Machine-learning estimates for real and hypothetical materials (not first-principles results):

Calculations on MgYTi3V3Au8 (Cm) with ML-r²SCAN yield a D_calc of 11.8 g/cm³.

Calculations on rhombohedral ClLa2Ni2 (R-3m) with ML-r2SCAN+rVV10 yield a D_calc of 6.21 g/cm³.

Calculations on rhombohedral Ge4LaNi2Rh (R-3m) with ML-r²SCAN yield a D_calc of 8.07 g/cm³.

Calculations on monoclinic As4CrCu2Ni3Zr3 (P2_1/c) with ML-PBEsol yield a D_calc of 8.14 g/cm³.

With ML-r²SCAN, we obtain for cubic Ag4AuSbSn2Ta6 (Pm-3) a D_calc of 12.9 g/cm³.

Calculations on trigonal C12NPa4Ti20 (P-3m1) with ML-r²SCAN yield a D_calc of 6.69 g/cm³.

With ML-r2SCAN+rVV10, we obtain for triclinic AsBi2In2O10Tl (P-1) a D_calc of 7.82 g/cm³.

With ML-r²SCAN, we obtain for orthorhombic Ba2Co2O5 (Pbca) a D_calc of 5.67 g/cm³.

With ML-r²SCAN, we obtain for Y4CdBi2O10 (I4/mmm) a D_calc of 6.91 g/cm³.

Calculations on CdZnSeS (R3m) with ML-r²SCAN yield a D_calc of 5.00 g/cm³.

With ML-r2SCAN+rVV10, we obtain for cubic CuMn8Se16 (Pm-3m) a D_calc of 5.71 g/cm³.

Calculations on AuV2Bi4 (Cm) with ML-r²SCAN yield a D_calc of 10.8 g/cm³.

Calculations on tetragonal Ag2HgSe4Sn (P-42_1m) with ML-r2SCAN+rVV10 yield a D_calc of 6.38 g/cm³.

Calculations on triclinic CoCu3P12Si8 (P1) with ML-r2SCAN+rVV10 yield a D_calc of 3.38 g/cm³.

Calculations on tetragonal Ba2Se (P4/nmm) with ML-r2SCAN+rVV10 yield a D_calc of 4.52 g/cm³.

Calculations on monoclinic AuRuTe4 (P2/m) with ML-r2SCAN+rVV10 yield a D_calc of 8.59 g/cm³.

Calculations on tetragonal Rh2Si2Ti5V (P4/mmm) with ML-r²SCAN yield a D_calc of 6.22 g/cm³.

With ML-r²SCAN, we obtain for rhombohedral Cu2InRuY4 (R-3m) a D_calc of 6.64 g/cm³.

With ML-r2SCAN0, we obtain for monoclinic CdNa4O12Si4Zn (C2) a D_calc of 3.45 g/cm³.

With ML-r²SCAN, we obtain for orthorhombic AsInPd2 (Pmmn) a D_calc of 9.1 g/cm³.

Calculations on monoclinic BaCd3O4 (C2/m) with ML-HSE06 yield a D_calc of 7.28 g/cm³.

Calculations on monoclinic O12Pb3V4Y (Pm) with ML-r2SCAN+U yield a D_calc of 7.60 g/cm³.

With ML-r²SCAN, we obtain for Ga2Fe10Co7Ir9 (R-3m) a D_calc of 13.2 g/cm³.

Calculations on triclinic B6Ru4Tc2Th (P1) with ML-r²SCAN yield a D_calc of 9.8 g/cm³.